Estimates for ideal, clean interfaces

1. trigonal SrZn<sub>2</sub>As<sub>2</sub>(10-11) with a PbFCl-type LaSF(001) overlayer: ML-estimated r2SCAN+rVV10 ideal work of separation 0.81 J/m2
2. tetragonal SrHBr(001) with a bct In(101) overlayer: ML-estimated r2SCAN+rVV10 (remark: this method failed a lab check: work of separation) ideal work of separation 0.24 J/m2
3. antiferroelectric PbZrO<sub>3</sub>(001) with a tetragonal LaOCl(001) overlayer: ML-estimated r2SCAN+rVV10 ideal work of separation 0.76 J/m2
4. orthorhombic AgCu<sub>2</sub>PS<sub>4</sub>(110) with a bct In(101) overlayer: ML-estimated r2SCAN+rVV10 (remark: this method failed a lab check: work of separation) ideal work of separation 0.51 J/m2